Estimated by a model fitted to DFT

At the surrogate HSE06 level, a fluorine dopant on a silicon site adjacent to a phosphorus dopant on a carbon site in 4H-silicon carbide shows a pair binding energy (neutral defects, energy cost of separating the pair) of 3.45 eV.